These notes report only estimates from a machine-learned model of what the named methods would give, not calculations or measurements. Some random noise has been added.

Question: For substitutional Sn on the Zr site as a nearest neighbour of a vacant O site in monoclinic ZrO2, what is the binding energy (cost of moving the two defects far apart, all species neutral) in ML-HSE06? Answer: 0.9 eV.
We consider Pt(001) on RuO2(110) (rutile structure) with B at a dose of 5.1e14 cm^-2 where the two meet (remark: this method has passed no lab check, and failed one on pairs that react), for which the ML-r2SCAN+rVV10 relaxed separation work (lower of the values for leaving the impurity on the film or on the substrate) is 2.00 J/m2.
The ML-HSE06 prediction for the binding energy (drop in energy from two distant neutral defects to one neutral pair) of a complex of a single C atom replacing O and one Ti atom in an interstitial position at nearest-neighbour separation in TiO2 (P42/mnm) is 2.6 eV.
Within ML-r2SCAN+rVV10, the relaxed interfacial work of separation for the Nb(110)/Ru-ended RuSi(111) (caesium chloride structure) stack with a sheet density of 9.4e14 Zr atoms per cm² between the layers (remark: this method has passed no lab check, and failed one on pairs that react) comes to 3.35 J/m2.
According to ML-r2SCAN+rVV10, the impurity-modified work of separation for a film of In(101) on Nb-ended NbB2(0001) (aluminium diboride structure) with an amount of O equivalent to 0.62 ML at the interface (remark: this method has passed no lab check, and failed one on pairs that react) equals about 1.4 J/m2.
With exchange and correlation described by ML-HSE06, the pair binding energy (neutral charge states, negative if unbound) for the nearest-neighbour configuration of Au on the Al sublattice and a single Mn interstitial in zinc-blende AlAs is 2.3 eV.
The ML-r2SCAN best-site segregation energy for a substitutional S atom at an interface site in the RuO2/Si(110) stack (remark: an idealized interface) is -2.26 eV.
Q: What is the ML-r2SCAN interfacial dopant segregation energy for Li at an interstitial site at the interface of Li on Ge(111) (remark: an idealized interface)? A: about 0.0 eV.
The ML-r2SCAN functional places the relaxed work of separation for Au(001) deposited over a sheet density of 8.5e14 C atoms per cm² on scheelite-type HfGeO4(001) (remark: not checked against measurements) at 0.17 J/m².
ML-r2SCAN | the Ni(001)/Ta-ended TaN(0001) (ε-TaN structure) interface after the addition of Ti at an areal density of 10.7 nm^-2 (remark: not checked against measurements) | relaxed separation work | about 4.6 J/m2
For the relaxed separation work for the Ta(110)/β-YF3-type YF3(111) stack with O at a coverage of 0.88 ML between the layers (remark: not checked against measurements), the ML-r2SCAN value is 0.6 J/m2.
For the N-on-O substitution and one Ni atom in place of a host Zr atom in adjacent positions in the monoclinic ZrO2 lattice, the ML-HSE06 binding energy (neutral pair relative to its separate neutral parts, positive if bound) is 1.02 eV.
According to ML-HSE06, the pair stabilization energy (energy saved by combining two neutral defects into a neutral complex) for the Co interstitial and the Ta_i defect on neighbouring sites in Y2O3 equals 2.8 eV.
Within the ML-HSE06 approximation, the neutral-pair binding energy for a complex of Si occupying one S site and the Au interstitial at nearest-neighbour separation in bulk 2H-MoS2 takes the value about 1.6 eV.
We consider the Li_i defect directly beside substitutional Au on the Ge site in Ge (Fd-3m), for which the ML-HSE06 defect-pair binding energy (all species neutral, positive for attraction) is about 0.80 eV.
For the segregation energy (final minus initial energy as the dopant leaves the semiconductor interior for the best interface site) of a substitutional Sb atom where LaSi2 meets SiGe(001) (remark: an idealized interface), ML-r2SCAN yields about -1.2 eV.
